Estimates, from a fitted model

compound | ML-estimated formation enthalpy [eV/at.]
KGeI$_{3}$ | -0.85
PdCuAg$_{2}$O$_{4}$ | -0.44
BeTe4S | -0.22
NiAl$_{2}$H$_{8}$ | -0.02
Al$_{3}$Hf$_{5}$ | -0.37
Br3CuRb | -1.14
ZrS$_{4}$Ru | -1.12
Li$_{4}$Ba$_{4}$PH$_{2}$F$_{15}$ | -3.38
VH$_{3}$ | -0.06
Pbca GeMo2O8 | -1.88
Cd$_{2.92}$Mn$_{0.08}$O$_{1.95}$ | -1.01
Mo$_{2}$Mn | 0.03
Nd$_{3}$N$_{4}$ | -1.38
AlSi | 0.00
ZnH$_{2}$ | 0.04
Sn$_{3}$GeO$_{8}$ | -1.97